These calculated values have been blurred a little, so none is exact

1. m-HfO2, Lu on Hf's site next to Ti on Hf's site: approximate HSE06 binding energy (positive if they attract) (Lu_Hf(0) + Ti_Hf(0) → Lu_Hf–Ti_Hf(0)) 0.45 eV